Estimated by a model fitted to DFT

Formula & Method & Remark & Work of separation [J/m²] \\
\hline
YGe(001) deposited on ErSb(100) & surrogate r2SCAN+rVV10 & - & 1.19 \\
Mo$_{5}$Si$_{3}$(100) deposited on ZnWO$_{4}$(010) & surrogate r2SCAN+rVV10 & this method failed a lab check: work of separation & 1.37 \\
In(101) on Li2SiO3(100) (lithium metasilicate structure) & surrogate r2SCAN+rVV10 & this method failed a lab check: a work of adhesion's change between two substrates & 0.3 \\
Ta(110) deposited on LaNi$_{2}$(111) & surrogate r2SCAN+rVV10 & - & 2.88 \\
Ca(110) deposited on SrF$_{2}$(110) & surrogate r2SCAN+rVV10 & this method failed a lab check: work of separation & 1.1 \\
NiAs(10$\bar{1}$0) deposited on LaNi$_{2}$(100) & surrogate r2SCAN+rVV10 & - & 3.1 \\
NbGe$_{2}$(10$\bar{1}$0) deposited on In(101) & surrogate r2SCAN+rVV10 & - & 1.84 \\
YbSi$_{2}$(11$\bar{2}$0) deposited on Nb$_{3}$Se$_{4}$(11$\bar{2}$0) & surrogate r2SCAN+rVV10 & - & 0.91 \\
BaO(100) deposited on Li$_{2}$S(110) & surrogate r2SCAN+rVV10 & - & 0.71 \\
monoclinic BiVO$_{4}$(010) deposited on Ba$_{2}$ZrS$_{4}$(001) & surrogate r2SCAN+rVV10 & - & 0.94 \\
Y$_{2}$BiO$_{2}$(001) deposited on Ti$_{3}$AlC(100) & surrogate r2SCAN+rVV10 & - & 2.32 \\
Zr$_{5}$Ge$_{3}$(0001) deposited on Ba$_{2}$PCl(0001) & surrogate r2SCAN+rVV10 & this method failed a lab check: work of separation & 0.97 \\
HfSi$_{2}$(010) deposited on LaN(100) & surrogate r2SCAN+rVV10 & this method failed a lab check: work of separation & 3.65 \\
Pm-3m PrCd(100) on Pmmn RuB2(110) & surrogate r2SCAN+rVV10 & - & 3.25 \\
cubic ZnS(110) deposited on Y$_{2}$MoO$_{6}$(010) & surrogate r2SCAN+rVV10 & - & 0.96 \\
VH$_{2}$(111) deposited on BaMoO$_{3}$(111) & surrogate r2SCAN+rVV10 & - & 2.83 \\